Approximate values from a learned model (not simulated directly):

A neutral Si monovacancy in MgAl₂SiP₄ (space group P4̄2m) (silicon-rich environment) was studied in ML-r2SCAN+rVV10, where its formation energy equals 3.68 eV.
A neutral Lu monovacancy in Lu₃MgTa₃Fe₂O₁₀ (space group P4/mmm) (lutetium-rich environment) was studied in ML-r2SCAN+U, where its formation energy equals 3.87 eV.
Within ML-DFT (r2SCAN), a neutral Al monovacancy in Gd₃AlTa₁₂O₃₆ (space group Cm) (aluminum-rich environment) is found to have a formation energy of 11.66 eV.
Within ML-DFT (r2SCAN), a neutral O vacancy in Sr2GaNbO6 (space group Fm-3m) (O-rich) is found to have a formation energy of 5.79 eV.